Machine-learning estimates for known or invented materials (not simulated directly)

When amorphous Si41Sn59 is calculated with ML-r2SCAN (remark: a learned potential made the glass), the dielectric constant κ (static) is 22.2.

When amorphous Sn70Zn24Al6 oxide is calculated with ML-r2SCAN (remark: a learned potential made the glass), the dielectric constant κ (static) is 14.4.

When Zr30Te26Se44 glass is calculated with ML-r2SCAN (remark: a learned potential made the glass), the dielectric constant κ (static) is 22.0.

We ran ML-r2SCAN on Si0.51B0.49O0.669N0.724 glass (remark: a learned potential made the glass) and found that its dielectric constant κ (static) is 5.18.

When Zn52C12N3H33 glass (2.295 g/cc) is calculated with ML-r2SCAN (remark: a learned potential made the glass), the dielectric constant κ (static) is 14.9.

When 49.7SiO2·37.3CaO·9.3MgO·3.6Na2O glass is calculated with ML-r2SCAN (remark: a learned potential made the glass), the dielectric constant κ (static) is 8.2.

When Te0.79La0.21O0.758N0.758 glass is calculated with ML-r2SCAN (remark: a learned potential made the glass), the dielectric constant κ (static) is 20.9.

When amorphous Si49Mo46B5 oxynitride with 50% N is calculated with ML-r2SCAN (remark: a learned potential made the glass), the dielectric constant κ (static) is 12.6.